Predictions of a model fitted to DFT for possibly hypothetical materials (not calculations)

Compound  Space group  Case  Method  Result
K2Mg5Ge3Te4S8  R32  temperature: 300  ML-r²SCAN  κ$_L$ (avg., isotopically pure, 300 K, r2SCAN-BTE) 0.80 W/m·K
face-centered cubic metallic rhodium  -  dilute limit of Sb doping  ML-r²SCAN  enthalpy of dissolution of the solute from its elemental form -0.50 eV
AuCuBaP  P4/nmm  -  ML-r²SCAN  K$_0$ 61 GPa
ScPdYSe$_3$  Cmcm  -  ML-r²SCAN  predicted band gap 0.39 eV